Cs$_{3}$InSb$_{3}$Te (P$\bar{1}$, #2) by ML-r2SCAN+rVV10 => shear modulus 6 GPa
bismuth telluride Bi$_{2}$Te$_{3}$ (C2/m, #12), hydrogen interstitial (H$_{\mathrm{i}}$) by ML-r2SCAN+rVV10 with HSE06 band edges (remark: further charges may be stable) => transition level above valence band (+1/0) 0.5 eV
Mn3Ga2O6 (Pmma) by ML-DFT-r2SCAN => estimated band gap 0.7 eV
(100)-oriented intermetallic LaCuGa$_{4}$ surface (Cmcm, #63) by ML-DFT-r2SCAN => work function 3.9 eV